Estimates for ideal, clean interfaces

Compound; Method; Remark; Interfacial work of separation [J/m^2]
film of WC(11-20) on Rb2PtCl6(110); surrogate r2SCAN+rVV10; this method failed a lab check: work of separation; 1.2
P4/nmm Ba2OTe(001) on Pca21 HfO2(100); surrogate r2SCAN+rVV10; -; 0.88
P4/mmm MnAl(201) on R-3m NaInSe2(01-12); surrogate r2SCAN+rVV10; this method failed a lab check: work of separation; 1.62
film of ThNi2(0001) on Sr3GeO(100); surrogate r2SCAN+rVV10; this method failed a lab check: work of separation; 1.83
film of Ti4O5(001) on MgTa2O6(100); surrogate r2SCAN+rVV10; this method failed a lab check: work of separation; 1.42
film of KDyS2(0001) on InVO4(010); surrogate r2SCAN+rVV10; -; 0.65
Pm-3m LaSn3(100) on P4/mmm FeNi(001); surrogate r2SCAN+rVV10; -; 2.69
Pm-3m YZn(100) on Fm-3m ScSe(100); surrogate r2SCAN+rVV10; -; 1.56
film of NbO(100) on YPtSb(100); surrogate r2SCAN+rVV10; this method failed a lab check: work of separation; 2.24
Fm-3m Pb(111) on Fm-3m TaN(100); surrogate r2SCAN+rVV10; -; 1.14
Fm-3m LiF(100) on Pnma CaZrO3(100); surrogate r2SCAN+rVV10; -; 0.61
film of TiO2(101) (I4_1/amd) on TiNiSn(110); surrogate r2SCAN+rVV10; -; 1.67